Surrogate-model predictions

With ML-r²SCAN, we obtain for Mo₃Nb₂ in I4/mmm a bulk resistivity times mean free path along the axis where the product is largest of 8.6 ×10⁻¹⁶ Ω m².
Calculations on W₄VMo in P3̄m1 with ML-r²SCAN yield a bulk resistivity times mean free path along the axis where the product is largest of 9.3 ×10⁻¹⁶ Ω m².
With ML-r²SCAN, we obtain for Mn₂HfRh₉ in P4/mmm a bulk resistivity times mean free path along the axis where the product is largest of 13.7 ×10⁻¹⁶ Ω m².
With ML-r2SCAN+rVV10, we obtain for CaY₄Ge₂Bi₁₁ in C2 a bulk resistivity times mean free path along the axis where the product is largest of 56 ×10⁻¹⁶ Ω m².